# Properties predicted by machine learning for materials that may not exist (not first-principles results)

We ran ML-r2SCAN with HSE06's shift on glassy (HfO2)0.519(Al2O3)0.252(Y2O3)0.23 (remark: a learned potential made the glass; this method failed a lab check) and found that its predicted E_g (Tauc) is 5.69 eV.

When glassy Ge18Si64Se18 (at.%) is calculated with ML-r2SCAN with HSE06's shift (remark: a learned potential made the glass; this method failed a lab check), the predicted E_g (Tauc) is 1.18 eV.